Estimates, from a fitted model

# ML-estimated maximum zone-centre phonon frequency [cm-1]; ML-estimated Debye temperature [K]
Tb1.8Er0.2O3: 608 390
RbGdSe₄: 254 195
Ca2FeWO6: 801 449
Ni₃AuO₃F₃: 663 356
ZnAgAs: 197 230
FeRu2O4: 652 431
GeSb2Se4: 217 204
ScSeI: 281 188
Ca₂NbHO₅: 1931 460
NbP₂: 453 601
Cs₂LiAlS₃: 525 202
Co₀.₄Fe₀.₆N: 665 487
Rb2LiMn(CSb)6: 1223 190
K₃NbS₄: 450 201
Rb₂KIn₀.₉₈Nb₀.₀₂F₆: 508 258
Nb2Pb2O7: 845 287